Provenance: each value below was estimated by a machine-learned model emulating the named method, and none was calculated or measured. Some random noise has been added.

In the ML-predicted r2SCAN description of Cu(111) on Al2O3(0001) (corundum structure) with H at a coverage of 1/2 ML trapped beneath the film (remark: not checked against measurements), the relaxed adhesion energy (work per area to split the interface, minimized over which surface keeps the impurity) is 0.4 J/m2.
For the work of separation of rutile-type IrO2(110) coated with Ag(111), with 12.9 atoms/nm² of C at the boundary (remark: not checked against measurements), ML-predicted r2SCAN yields about 0.4 J/m².
The ML-predicted r2SCAN number for the impurity-modified work of separation of Na(110) deposited over P at an areal density of 9.7 nm^-2 on SrF2(111) (fluorite structure) (remark: not checked against measurements) is about 0.3 J/m².
In ML-predicted r2SCAN, the relaxed separation work (lower of the values for leaving the impurity on the film or on the substrate) associated with the Cd(0001)/lithium niobate-type LiTaO3(11-20) boundary decorated with 0.82 ML of C (remark: not checked against measurements) is about 0.15 J/m2.
For the Pd(001)/C-ended tungsten carbide-type WC(0001) interface with an amount of H equivalent to 1/3 ML (remark: this method has passed no lab check, and failed one on pairs that react), ML-predicted r2SCAN+rVV10 gives the film-substrate work of separation (including relaxation, with the impurity remaining on the surface where it is more stable) as 3.65 J/m2.
Note on Cr(110) bonded to fluorite-type SrF2(111) with 6.1 atoms of F per square nanometre in between (remark: not checked against measurements): work of adhesion (energy per area to part the interface into relaxed surfaces, leaving the impurity where the energy is lower) with ML-predicted r2SCAN is 0.6 J/m².
The work of separation (relaxed separated slabs minus the joined interface, per unit area, with the impurity on its preferred side) obtained with ML-predicted r2SCAN+rVV10 for the Ir(111)/Al-ended Ti3AlC2(0001) (312 MAX structure) interface after the addition of 7.0 O atoms per square nanometre (remark: this method has passed no lab check, and failed one on pairs that react) is 4.3 J/m2.
The impurity-modified work of separation for a layer of Na(110) on a substrate of Si-ended CoSi(111) (FeSi structure) with H at a coverage of 1.10 ML sandwiched between them (remark: this method has passed no lab check, and failed one on pairs that react), according to ML-predicted r2SCAN+rVV10, is about 1.4 J/m².
ML-predicted r2SCAN relaxed separation energy per unit area for an overlayer of In(101) on Al-ended 211 MAX-type Ti2AlN(0001) with N at a coverage of 3/4 ML at the buried interface (remark: not checked against measurements): 0.6 J/m2.
The ML-predicted r2SCAN+rVV10 functional places the relaxed work of separation (cost per unit area of detaching the film, with the impurity on the more favourable face) for In(101) deposited over 6.9e14 N atoms per square centimetre on TiSi(210) (FeB structure) (remark: this method has passed no lab check, and failed one on pairs that react) at 1.1 J/m2.
What does ML-predicted r2SCAN give for the work of separation (relaxed, with the impurity staying on whichever surface gives the lower energy) of Rh(111) bonded to O-ended PdCoO2(0001) (delafossite structure) with B at 0.57 monolayer coverage in between (remark: not checked against measurements)? about 3.2 J/m2.
Entry for a layer of RuAl(110) on a substrate of spinel-type MgAl2O4(001) with a sheet density of 1.2e15 F atoms per cm² sandwiched between them (remark: this method failed a lab check: a work of adhesion's change between two substrates): ML-predicted r2SCAN+rVV10 film-substrate work of separation (including relaxation, with the impurity remaining on the surface where it is more stable) = 0.6 J/m2.
Within the ML-predicted r2SCAN+rVV10 approximation, the relaxed interfacial work of separation for a film of Au(111) on RuO2(101) (rutile structure) with a sheet density of 1.3e15 C atoms per cm² at the interface (remark: this method has passed no lab check, and failed one on pairs that react) takes the value about 1.3 J/m².
At the ML-predicted r2SCAN+rVV10 level, the relaxed adhesion energy (work per area to split the interface, minimized over which surface keeps the impurity) for Pd(111) deposited over 11.8 atoms of S per square nanometre on ζ-Fe2N-type Mo2C(101) (remark: this method has passed no lab check, and failed one on pairs that react) is 2.0 J/m2.
Next is the Cu(111)/ZrC(001) (rock salt structure) interface after the addition of Cl impurities at 1.2e15 cm⁻² (remark: this method has passed no lab check, and failed one on pairs that react), where ML-predicted r2SCAN+rVV10 puts the relaxed separation work (lower of the values for leaving the impurity on the film or on the substrate) at 2.1 J/m².
Using ML-predicted r2SCAN+rVV10, we find that the work of separation for the Au(111)-on-VC(001) (rock salt structure) interface carrying S at 9.3 atoms per nm² (remark: this method has passed no lab check, and failed one on pairs that react) is about 0.8 J/m2.
